A fitted model's guesses.

ML-r²SCAN with hybrid band edges run on a-Ti0.6Si0.4O2–InP interface (remark: a learned potential made the glass; this method failed a lab check) finished: conduction-edge offset (barrier for electrons) = 1.95 eV
ML-r²SCAN+rVV10 run on Ba2TiSi2O8(100) (P4bm) covered by Sb(0001) (R-3m) (remark: this method failed a lab check) finished: W_sep = 0.32 J/m^2
ML-r²SCAN on a learned potential's paths run on MoLa3O6 (space group P63/mcm), molybdenum vacancy hopping, ion charge: 2, path: the easiest finished: E_mig = 2.24 eV
ML-r²SCAN and r²SCAN+rVV10 run on AuCaSrAs (space group F-43m) finished: low-frequency dielectric constant = 39.5
ML-r2SCAN run on crystalline Ta3V on amorphous Al2O3 (remark: a learned potential made the glass; this method failed a lab check) finished: eWF = 3.97 eV
ML-r²SCAN+rVV10 run on NaHoS2(10-14) (R-3m) covered by Cu(110) (Fm-3m) (remark: this method failed a lab check) finished: W_sep = 1.16 J/m^2
ML-r²SCAN+U, with HSE06's ε∞ run on ZnCr4NiO8 (space group P-3) finished: low-frequency dielectric constant = 9.9
ML-r²SCAN+rVV10 with HSE06 band edges run on P63mc GaN(0001)A on Fm-3m Cs2PtCl6(110) finished: valence band step from Cs2PtCl6 to GaN = 0.40 eV
ML-r2SCAN run on La2IrPtIn4 (space group Amm2) finished: bare plasma frequency ωpl = 3.47 eV
ML-r²SCAN+rVV10 run on Mo(110)/CoSi2(111) (remark: this method failed a lab check) finished: W_sep = 4.46 J/m^2
ML-r²SCAN+U+rVV10 and HSE06 run on WCs2Cl6 (space group C2/m) finished: optical permittivity ε_opt = 3.11
ML-r2SCAN run on Sc2H3As3O9 (space group Pnma) finished: high-frequency dielectric constant ε∞ (r2SCAN) = 3.14
ML-r²SCAN+rVV10 run on two-layer PdO2 slab (remark: this method failed a lab check) finished: work of separation W_sep = 0.384 J/m^2
ML-HSE06 with spin–orbit coupling run on Al0.0625Ga0.9375As0.1875Sb0.8125/In0.1875Al0.8125As0.625Sb0.375 interface, (001) orientation, at the in-plane lattice constant of GaSb (remark: this method failed a lab check) finished: conduction band step from Al0.0625Ga0.9375As0.1875Sb0.8125 to In0.1875Al0.8125As0.625Sb0.375 = 0.37 eV
ML-r²SCAN with HSE06 band edges run on ScGa2 on Ge(111) (remark: this method failed a lab check) finished: Schottky barrier height for electrons = 0.36 eV
an ML model of a learned potential run on amorphous Al61Si39 oxynitride with 10% N finished: density ρ = 2.70 g/cm³
ML-r²SCAN+rVV10 run on ThTcBr (space group R-3m) finished: ΔEf = -0.97 eV/atom
ML-r²SCAN with HSE06 band edges run on Sc2Pt on CdS(000-1) (remark: this method failed a lab check) finished: Schottky barrier height for electrons = 0.13 eV
ML-r²SCAN+rVV10 run on HfTaB3 (space group I4mm) finished: ΔEf = -0.96 eV/atom
ML-r²SCAN with HSE06 band edges run on Y2O2S (space group P-3m1), Se on S's site, in the growth that favours it most (remark: further charges may be stable) finished: formation energy with the Fermi level at midgap = 0.02 eV
an ML model of the study of a defect (r²SCAN, against HSE06's band edges, with one trapped carrier's self-interaction removed) run on Ga2InYS6 (space group C2/c), tantalum at the gallium position (Ta_Ga) (remark: further charges may be stable) finished: mid-gap defect formation energy in the most favourable chemical-potential limit = 0.89 eV
ML-HSE06 run on V3Zn2O8(10-10) surface (space group P63mc), from the bulk band edges finished: valence band maximum below the vacuum level = 7.02 eV
ML-revTPSS run on Rh2MnSr2 (space group Immm) finished: ΔEf = -0.14 eV/atom
ML-r2SCAN run on ErBiTe3 (space group Pc) finished: r2SCAN-BTE orientationally averaged lattice thermal conductivity at 300 K in the isotopically pure limit = 1.12 W/m-K
ML-r2SCAN run on Al15InAg16Se24S8(110) surface (space group P1) finished: surface energy = 0.45 J/m^2
ML-r2SCAN run on Pt3Fe/a-ZrO2 gate stack (remark: a learned potential made the glass) finished: unrelaxed work of adhesion = 1.67 J/m^2
ML-r²SCAN+rVV10 with HSE06 band edges run on V(110) on YPO4(100) (zircon structure) finished: Schottky barrier height for electrons = 3.11 eV
ML-r2SCAN run on Sn4AlSe6(100) surface (space group P1) finished: valence band maximum below the vacuum level = 5.06 eV
ML-PBEsol run on Y2Cu3Zn4 (space group Fmmm) finished: room-temperature resistivity = 25.7 μΩ·cm
ML-r²SCAN+U and HSE06 run on Co2VSrRbTeO10 (space group C222) finished: optical permittivity ε_opt = 3.91
ML-HSE06 with spin–orbit coupling run on In0.75Ga0.25As0.9375Sb0.0625/In0.4375Al0.375Ga0.1875As0.75Sb0.25 on GaAs0.375Sb0.625(001) (remark: this method failed a lab check) finished: conduction band step from In0.75Ga0.25As0.9375Sb0.0625 to In0.4375Al0.375Ga0.1875As0.75Sb0.25 = 0.58 eV
ML-r2SCAN run on Ga2Ti2Ce (space group P4/nmm) finished: bare plasma frequency ωpl = 2.04 eV